Surrogate-model predictions

We ran estimated r2SCAN+rVV10 on the Sn(110)/Na2S(110) interface (remark: this method failed a lab check: work of separation) and found that its work of separation is 0.49 J/m². We ran estimated r2SCAN+rVV10 on C2/m BaBiO3(010) on R3m CsGeI3(11-20) and found that its work of separation is 0.76 J/m². We ran estimated r2SCAN+rVV10 on the Ni3P(100)/Ti5Si3(10-10) interface and found that its work of separation is 4.67 J/m². We ran estimated r2SCAN+rVV10 on the BaTi2O5(10-1)/KMgH3(110) interface and found that its work of separation is 1.24 J/m². We ran estimated r2SCAN+rVV10 on the ThGe(100)/YB6(110) interface and found that its work of separation is 2.24 J/m². We ran estimated r2SCAN+rVV10 on R-3 La4Ti3O12(10-14) on Cmcm InPO4(011) and found that its work of separation is 1.61 J/m². We ran estimated r2SCAN+rVV10 on the Zr(10-11)/YB2(11-20) interface and found that its work of separation is 3.46 J/m². We ran estimated r2SCAN+rVV10 on the Na(100)/BaZnO2(10-12) interface (remark: this method failed a lab check: work of separation) and found that its work of separation is 0.95 J/m². When the Ni3Sn4(001)/PbS(100) interface is calculated with estimated r2SCAN+rVV10 (remark: this method failed a lab check: work of separation), the work of separation is 0.91 J/m². We ran estimated r2SCAN+rVV10 on Pb(111) on a La2O3(0001) substrate (remark: this method failed a lab check: a work of adhesion's change between two substrates) and found that its work of separation is 0.42 J/m². When Fm-3m InTe(111) on R-3m NaYS2(0001) is calculated with estimated r2SCAN+rVV10 (remark: this method failed a lab check: work of separation), the work of separation is 0.37 J/m². When the CuSe2(001)/TaS2(0001) interface is calculated with estimated r2SCAN+rVV10, the work of separation is 0.34 J/m². We ran estimated r2SCAN+rVV10 on the SrMg(111)/TaN(10-11) [P-6m2] interface and found that its work of separation is 2.17 J/m². We ran estimated r2SCAN+rVV10 on the NbP(101)/PtSn2(110) interface and found that its work of separation is 1.82 J/m². When R3m Ga3PO7(11-20) on I4/mmm OsAl2(001) is calculated with estimated r2SCAN+rVV10, the work of separation is 2.72 J/m². We ran estimated r2SCAN+rVV10 on the NaNO3(0001)/CaSnF6(01-12) interface and found that its work of separation is 0.5 J/m².